Predictions of a model fitted to DFT for real and hypothetical materials (not simulated directly)

ML-r2SCAN gives Au9Co4Al34Mn2Pr6 (P21/m, #11) a C12 of 62 GPa. ML-r2SCAN gives Sn4CuRh4 (I4/mmm, #139) a C12 of 105 GPa.